Values estimated by a neural network for materials that may not exist

ML-r2SCAN+rVV10 run on 1L SnO supported on CoSi2(111) finished: rigid work of separation = 1.21 J m⁻²
ML-r2SCAN+rVV10 run on 1L SnSe2 supported on Cr(110) finished: rigid work of separation = 6.41 J m⁻²
ML-r2SCAN+rVV10 run on 1L InSe supported on TaN(110) finished: rigid work of separation = 4.00 J m⁻²
ML-r2SCAN+rVV10 run on 1L SnSe2 supported on Ag(100) finished: rigid work of separation = 1.10 J m⁻²
ML-r2SCAN+rVV10 run on 1L BiOI supported on 1T-TaSe2 finished: rigid work of separation = 0.24 J m⁻²
ML-r2SCAN+rVV10 run on 1L MoTe2 supported on NiTe2 finished: rigid work of separation = 0.31 J m⁻²
ML-r2SCAN+rVV10 run on 1L SnO supported on Cu(100) finished: rigid work of separation = 1.24 J m⁻²
ML-r2SCAN+rVV10 run on 1L PbI2 supported on Ti(0001) finished: rigid work of separation = 3.08 J m⁻²